# A fitted model's guesses for real and hypothetical materials

formula & space group & method & electronic dielectric constant \\
\hline
Si$_{12}$B$_{13}$O$_{24}$N$_{13}$ & #174 & ML-HSE06 & 2.59 \\